crystal, functional, remark, work of adhesion W_ad for rigid separation [J/m^2]
Cr3Ir on amorphous ZrO2, ML-DFT-r2SCAN, a learned potential made the glass, 3.1
"Ni₃Ir on top of amorphous alumina, with 4.5 interfacial O atoms per nm²", ML-DFT-r2SCAN, a learned potential made the glass, 2.0
crystalline Mo₃Mg on top of amorphous alumina, ML-DFT-r2SCAN, a learned potential made the glass, 2.4
crystalline HfZrN2 on amorphous ZrO2, ML-DFT-r2SCAN, a learned potential made the glass, 2.4
PtV on top of amorphous alumina, ML-DFT-r2SCAN, a learned potential made the glass, 2.1
"crystalline Ir₃Hf on top of amorphous hafnium oxide, with 4.5 interfacial O atoms per nm²", ML-DFT-r2SCAN, a learned potential made the glass, 3.8
W₃Ga on top of amorphous hafnium oxide, ML-DFT-r2SCAN, a learned potential made the glass, 1.5
"ScTa on top of amorphous zirconia, with 2 interfacial O atoms per nm²", ML-DFT-r2SCAN, a learned potential made the glass, 4.6
TiTl on amorphous ZrO2 with 7 O/nm² between them, ML-DFT-r2SCAN, a learned potential made the glass, 3.5
Ir₃Ba on top of amorphous silica, ML-DFT-r2SCAN, a learned potential made the glass, 1.3
TcZr on top of amorphous zirconia, ML-DFT-r2SCAN, a learned potential made the glass, 3.8
CrNb on top of amorphous hafnium oxide, ML-DFT-r2SCAN, a learned potential made the glass, 3.0